Estimates, from a fitted model

For each compound: ML-estimated bandgap [electron volts]; ML-estimated highest phonon frequency [cm⁻¹]; ML-estimated formation enthalpy [eV/atom]; ML-estimated shear modulus μ [GPa]
Ca$_2$Ag$_{0.1}$N$_{0.9}$F is 2.81 510 -2.27 47.2
Cd$_{2.9}$Cu$_{0.1}$Se$_3$O$_{10}$ is 4.26 830 -1.15 25.0
Nb$_2$CuFeRbO$_8$ is 1.95 870 -2.29 38.4
EuHgTi$_{0.9}$Ni$_{0.1}$S$_4$ (Ama2) is 1.66 420 -1.38 21.9
Zr(SnO2)2 is 2.32 670 -2.37 24.4
MnPC$_2$H$_5$O$_3$ is 3.97 3100 -0.87 12.8
Cu$_{1.96}$Zn$_{0.99}$Ge$_{0.28}$Si$_{0.7178}$Sn$_{0.0222}$Se$_4$ is 1.81 420 -0.49 28.5
BiMnO$_2$I is 2.20 520 -1.34 23.8
Ga$_2$Mg$_2$Se$_2$O$_3$ (P$\bar{3}$m1) is 3.04 690 -2.04 40.0
sodium hafnate is 5.79 580 -2.91 59
Dy$_2$O$_2$Se$_{0.85}$S$_{0.15}$ is 3.37 490 -3.52 62
Ba₀.₀₄Sr₀.₉₆CeSe₃ is 1.61 210 -2.08 23.4
KTb9(Cd2Se9)2 is 1.92 220 -1.73 19.6
Fe$_{0.82}$Co$_{0.18}$As$_2$S$_4$ is 1.23 420 -0.31 17.7
Tb$_2$BaS$_4$ is 2.77 320 -2.43 33.3
Ga$_4$SnS$_{6.3}$Se$_{0.7}$ is 2.91 400 -0.82 20.1